Rough figures, taken from calculations and perturbed at random

Within approximate HSE06 hybrid DFT, the (Nb_Hf + V_O) complex in monoclinic hafnium oxide (P21/c, no. 14) is found to have a binding energy of the complex (Nb_Hf[+] + V_O[+] → (Nb_Hf–V_O)[2+], positive = bound) of 0.55 eV.
The (Hf_Zr + Ta_Zr) complex in monoclinic zirconia was studied in approximate HSE06 hybrid DFT, where its binding energy of the complex (Fermi energy at mid-gap, positive = bound) equals -0.08 eV.
Within approximate HSE06 hybrid DFT, the (Cl_O + V_Al) complex in corundum (alumina) (remark: Cl_O–v_Al(+3) can rearrange into a lower defect; Cl_O–v_Al can rearrange into a lower defect; v_Al(+2) can rearrange into a lower defect; the host may rearrange around v_Al(+2); v_Al can rearrange into a lower defect) is found to have a binding energy of the complex (Cl_O[+] + V_Al[2+] → (Cl_O–V_Al)[3+], positive = bound) of 2.51 eV.
The (Zn_Si + O_i) complex in silicon-I was studied in approximate HSE06 hybrid DFT, where its binding energy of the complex (neutral pair from neutral constituents, positive = bound) equals 0.82 eV.
The (O_C + F_i) complex in 4H-silicon carbide was studied in approximate HSE06 hybrid DFT, where its binding energy of the complex (neutral pair from neutral constituents, positive = bound) equals 5.05 eV.